compound  symmetry  case  theory  remark  result
Be impurity in HCP Co at T = 800 K  -  -  ML-r²SCAN  -  grain-boundary segregation free energy ΔG_seg -0.28 eV
Sn9Sb6OTe2  P-1  -  ML-r²SCAN  -  E_f -0.13 eV/atom
Y2Zr2N3  C2/m  neutral N vacancy, N-rich  ML-r²SCAN  -  formation enthalpy 4.45 eV
LaGe/InAs(110)  -  -  ML-r²SCAN  -  interfacial energy γ -0.60 J m-2
tetragonal BaSrPoPdSe  I41md, tetragonal  V(Se), in the growth regime where the defect forms most readily  ML-r2SCAN+rVV10 with HSE06 band edges  further charges may be stable  defect formation energy E^f for a mid-gap Fermi level 1.97 eV
triclinic Ni2Nd4B15P5  P-1, triclinic  -  ML-r²SCAN  -  plasma energy ħω_p 1.89 eV
YC2/Ge(111)  -  -  ML-r2SCAN with HSE06 band edges  this method failed a lab check  n-type Schottky barrier 0.44 eV
cubic InCuZr  F-43m, cubic  -  ML-HSE  -  estimated electronic band gap 0.16 eV